Crystal & Space group & System & Method & Defect formation enthalpy ΔH$_{f}$ [eV] \\
\hline
Sc9Co3Ga4 & Pm-3m & neutral Sc vacancy, Sc-rich & ML-r2SCAN & 0.7 \\